Mo2O8SmTl in P-1, at T = 300 K by ML-DFT-r2SCAN => κL (isotopically pure) 0.9 W/(m·K)
non-crystalline (Ta2O5)0.613(BaO)0.194(ZnO)0.129(HfO2)0.065 by ML-DFT-r2SCAN (remark: a learned potential made the glass) => dielectric constant κ (static) 18
CuS2Y4 in Cm by ML-r²SCAN+rVV10 => Drude plasma energy ħΩ_p 2.1 eV
F4FeLi2 in Cmmm by ML-DFT-HSE06 => optical permittivity ε_opt 2.1
interface of AlxGa1−xN (x = 0.25) with In0.3125Al0.375Ga0.3125N, (0001) orientation, at the in-plane lattice constant of GaN by ML-HSE06+SOC (remark: this method failed a lab check) => VBO (first layer − the second layer) -0.3 eV
KFe3Au2 in P6/mmm, (21-31) surface by ML-DFT-r2SCAN => work function 3.3 eV
BaInNaS3 in Cmcm, (101) facet by ML-DFT-r2SCAN => IP 5.0 eV
MgP4Ru6 in P-6m2 by ML-DFT-r2SCAN => heat of formation -0.6 eV per atom
orthorhombic GeSe(100)/trigonal CuScS2(11-20) by ML-r²SCAN+rVV10 with HSE06 band edges => VBO (film − the substrate) 0.2 eV
monolayer WSe2 on ZrSiS by ML-r²SCAN+rVV10 with HSE06 band edges (remark: this method failed a lab check) => n-type SBH 1.4 eV
Ag2VO2(AsO4) in P-1, Rh on V's site by ML-r²SCAN with HSE06 band edges (remark: further charges may be stable) => acceptor ionization energy (0/-) 1.5 eV
Cd3Ga5Sn2As3O6 in P21/c by ML-r²SCAN+rVV10 => heat of formation -1.2 eV per atom
amorphous SiO2/HfO2 with an oxide layer of 50% Pr and 50% Li by ML-DFT-r2SCAN (remark: a learned potential made the glass; this method failed a lab check; the HfO2 is largely crystalline) => Vth change -0.77 V
Ni5Pt3Sc2 in Cmc2_1 by ML-DFT-r2SCAN => Drude plasma energy ħΩ_p 2.7 eV
AgIn4Sc5 in P4/mmm by ML-DFT-r2SCAN => Drude plasma energy ħΩ_p 3.3 eV
BaIn2Te4 in Cccm by ML-r²SCAN+rVV10 => average linear thermal expansion coefficient at 300 K 13 ppm/K
AgAlK2Sb2 in Ibam by ML-r²SCAN+rVV10 => effective mass of holes 0.5 m_0
CdH4O4P2 in C2/c by ML-r²SCAN+rVV10 (remark: without LO-TO splitting) => highest-frequency Γ mode without LO–TO splitting 2463 cm^-1
Fe13Ni3 in Amm2, (013) facet by ML-DFT-r2SCAN => E_surf 2.5 J/m²
crystalline MoTiC2 electrode on amorphous Al2O3 by ML-DFT-r2SCAN (remark: a learned potential made the glass; this method failed a lab check) => WF_eff 4.2 eV
NiS3SrZr in Cmcm by ML-DFT-r2SCAN => incompressibility 77 GPa
Na7Zr3Cd2As3P3Au6 in I4/mmm, neutral Zr vacancy, Zr-rich by ML-DFT-r2SCAN => formation energy E_f 3.6 eV
non-crystalline Ga29Ge35Te36 by ML-r²SCAN+D3 (remark: a learned potential made the glass) => estimated Eg (without band tails) 1.3 eV
O9Sr3Ti2V in C2/m, (001) facet, from the bulk band edges by ML-DFT-HSE06 => IP 5.1 eV